Values estimated by a neural network for possibly hypothetical materials.

With ML-r²SCAN, we obtain for the (131) surface of Gd3InGe in Cmmm a specific surface energy of 1.06 J/m^2.